| compound | symmetry | system | functional | remark | transition level above valence band (0/-1) [eV] |
|---|---|---|---|---|---|
| C6H4N4O3Cd | P21/c | H vacancy | ML-r2SCAN+rVV10 with HSE06 band edges | further charges may be stable | 2.8 |
| Ge14 Hg1 S8 Si8 Te7 | I$\bar{4}$2d | $\mathrm{Al_{Ge}}$ | ML-DD-RSH-CAM | further charges may be stable | 0.3 |
| zinc orthogermanate | I4/mmm | $\mathrm{N_{Ge}}$ | ML-r2SCAN with HSE06 band edges | further charges may be stable | 2.1 |
| Ba1 La1 O6 Sc1 Zr1 | R$\bar{3}$m | $\mathrm{La_{Zr}}$ | ML-r2SCAN with HSE06 band edges | further charges may be stable | 1.0 |